Learned estimates of DFT results for known or invented materials (not simulated directly).

1. InP–ZnTe heterointerface on InP(001): ML-HSE06 with spin–orbit coupling (remark: this method failed a lab check) Ev(first layer) - Ev(second layer) -0.54 eV
2. Ge0.875Sn0.125/Si0.5Ge0.5 on Ge(001): ML-HSE06 with spin–orbit coupling (remark: this method failed a lab check) Ev(first layer) - Ev(second layer) 0.55 eV
3. In0.5625Al0.4375P–MgS heterointerface on GaAs(001): ML-HSE06 with spin–orbit coupling (remark: this method failed a lab check) Ev(first layer) - Ev(second layer) 2.00 eV
4. In0.375Ga0.625As0.8125Sb0.1875–GaSb heterointerface on GaSb(110): ML-HSE06 with spin–orbit coupling (remark: this method failed a lab check) Ev(first layer) - Ev(second layer) -0.29 eV
5. In0.4375Ga0.5625As0.875P0.125–InSb heterointerface on GaAs(001): ML-HSE06 with spin–orbit coupling (remark: this method failed a lab check) Ev(first layer) - Ev(second layer) -1.31 eV
6. ZnSe0.375Te0.625–In0.5Al0.25Ga0.25As heterointerface on InP(001): ML-HSE06 with spin–orbit coupling (remark: this method failed a lab check) Ev(first layer) - Ev(second layer) -0.09 eV
7. Si0.28125Ge0.71875–Si0.3125Ge0.6875 heterointerface on Si0.375Ge0.625(001): ML-HSE06 with spin–orbit coupling (remark: this method failed a lab check) Ev(first layer) - Ev(second layer) 0.03 eV
8. In0.8125Ga0.1875As–AlP heterointerface on In0.375Al0.625As(001): ML-HSE06 with spin–orbit coupling (remark: this method failed a lab check) Ev(first layer) - Ev(second layer) 0.81 eV
9. MgTe–In0.6875Ga0.3125P heterointerface on InP(001): ML-HSE06 with spin–orbit coupling (remark: this method failed a lab check) Ev(first layer) - Ev(second layer) -0.17 eV
10. ZnTe–MgSe0.8125Te0.1875 heterointerface on ZnSe0.25Te0.75(001): ML-HSE06 with spin–orbit coupling (remark: this method failed a lab check) Ev(first layer) - Ev(second layer) 1.33 eV
11. In0.8125Al0.1875As0.5P0.5–InAs heterointerface on InAs(001): ML-HSE06 with spin–orbit coupling (remark: this method failed a lab check) Ev(first layer) - Ev(second layer) -0.14 eV
12. In0.4375Ga0.5625P0.3125Sb0.6875–AlAs heterointerface on GaAs(001): ML-HSE06 with spin–orbit coupling (remark: this method failed a lab check) Ev(first layer) - Ev(second layer) 1.53 eV
13. In0.625Al0.375P/In0.125Al0.1875Ga0.6875As on GaAs(110): ML-HSE06 with spin–orbit coupling (remark: this method failed a lab check) Ev(first layer) - Ev(second layer) -0.56 eV
14. Si0.25Ge0.75–Si0.875Ge0.125 heterointerface on Si(001): ML-HSE06 with spin–orbit coupling (remark: this method failed a lab check) Ev(first layer) - Ev(second layer) 0.66 eV
15. In0.125Ga0.875As/Al0.75Ga0.25As on InP(001): ML-HSE06 with spin–orbit coupling (remark: this method failed a lab check) Ev(first layer) - Ev(second layer) 0.39 eV
16. In0.375Al0.4375Ga0.1875As–In0.9375Al0.0625As0.875Sb0.125 heterointerface on InP(001): ML-HSE06 with spin–orbit coupling (remark: this method failed a lab check) Ev(first layer) - Ev(second layer) -0.47 eV